Predictions of a model fitted to DFT for possibly hypothetical materials:

[an ML model of a dielectric-dependent hybrid + SOC] interface of BiScO3 with Sr0.5Pb0.5TiO3 grown on SrTiO3(001) (remark: this method failed a lab check): conduction-band offset (Sr0.5Pb0.5TiO3 minus BiScO3) = -0.91 eV
[an ML model of a dielectric-dependent hybrid + SOC] interface of BiLuO3 with La0.5Bi0.5In0.5Lu0.5O3 grown on Ba0.5Pb0.5ZrO3(001) (remark: this method failed a lab check): conduction-band offset (La0.5Bi0.5In0.5Lu0.5O3 minus BiLuO3) = 0.34 eV
[an ML model of a dielectric-dependent hybrid + SOC] interface of YLuO3 with YAlO3 grown on Ba0.5Sr0.5TiO3(001) (remark: this method failed a lab check): conduction-band offset (YAlO3 minus YLuO3) = 0.01 eV
[an ML model of a dielectric-dependent hybrid + SOC] KNb0.75Sb0.25O3/AgNbO3 on SrZr0.25Ti0.75O3(001) (remark: this method failed a lab check): conduction-band offset (AgNbO3 minus KNb0.75Sb0.25O3) = -0.04 eV
[an ML model of a dielectric-dependent hybrid + SOC] LaIn0.5Y0.5O3/SrHfO3 on LaAl0.5Y0.5O3(001) (remark: this method failed a lab check): conduction-band offset (SrHfO3 minus LaIn0.5Y0.5O3) = -0.48 eV
[an ML model of a dielectric-dependent hybrid + SOC] interface of β-Al1.25In0.25Ga0.5O3 with β-Al1.5Ga0.5O3 grown on β-Al1.25In0.25Ga0.5O3(001) (remark: this method failed a lab check): conduction-band offset (β-Al1.5Ga0.5O3 minus β-Al1.25In0.25Ga0.5O3) = 0.66 eV
[an ML model of a dielectric-dependent hybrid + SOC] interface of LaScO3 with Ba0.5Ca0.5Sn0.75Ti0.25O3 grown on KTaO3(001) (remark: this method failed a lab check): conduction-band offset (Ba0.5Ca0.5Sn0.75Ti0.25O3 minus LaScO3) = -1.67 eV
[an ML model of a dielectric-dependent hybrid + SOC] β-In0.5Ga1.5O3/β-AlIn0.5Ga0.5O3 on β-Al1.5Ga0.5O3(010) (remark: this method failed a lab check): conduction-band offset (β-AlIn0.5Ga0.5O3 minus β-In0.5Ga1.5O3) = 0.55 eV
[an ML model of a dielectric-dependent hybrid + SOC] interface of KNbO3 with NaTaO3 grown on NaTaO3(001) (remark: this method failed a lab check): conduction-band offset (NaTaO3 minus KNbO3) = 1.17 eV
[an ML model of a dielectric-dependent hybrid + SOC] interface of β-Al0.25Ga1.75O3 with β-Al1.25In0.25Ga0.5O3 grown on β-Ga2O3(001) (remark: this method failed a lab check): conduction-band offset (β-Al1.25In0.25Ga0.5O3 minus β-Al0.25Ga1.75O3) = 0.47 eV
[an ML model of a dielectric-dependent hybrid + SOC] interface of β-Al1.5Ga0.5O3 with β-AlGaO3 grown on β-Ga2O3(010) (remark: this method failed a lab check): conduction-band offset (β-AlGaO3 minus β-Al1.5Ga0.5O3) = -0.38 eV
[an ML model of a dielectric-dependent hybrid + SOC] interface of NaNb0.25Sb0.75O3 with LaScO3 grown on SrTiO3(001) (remark: this method failed a lab check): conduction-band offset (LaScO3 minus NaNb0.25Sb0.75O3) = 2.76 eV
[an ML model of a dielectric-dependent hybrid + SOC] Ba0.5Sr0.5Ti0.5Ge0.5O3/BaZr0.25Sn0.75O3 on KNbO3(001) (remark: this method failed a lab check): conduction-band offset (BaZr0.25Sn0.75O3 minus Ba0.5Sr0.5Ti0.5Ge0.5O3) = 0.08 eV
[an ML model of a dielectric-dependent hybrid + SOC] interface of K0.5Na0.5Ta0.5Sb0.5O3 with Sr0.5Pb0.5HfO3 grown on K0.5Ag0.5NbO3(001) (remark: this method failed a lab check): conduction-band offset (Sr0.5Pb0.5HfO3 minus K0.5Na0.5Ta0.5Sb0.5O3) = 0.13 eV
[an ML model of a dielectric-dependent hybrid + SOC] interface of La0.5Bi0.5Al0.25Sc0.75O3 with NaSbO3 grown on PrScO3(001) (remark: this method failed a lab check): conduction-band offset (NaSbO3 minus La0.5Bi0.5Al0.25Sc0.75O3) = -2.21 eV
[an ML model of a dielectric-dependent hybrid + SOC] interface of KNbO3 with KTa0.75Sb0.25O3 grown on NaNbO3(001) (remark: this method failed a lab check): conduction-band offset (KTa0.75Sb0.25O3 minus KNbO3) = 0.96 eV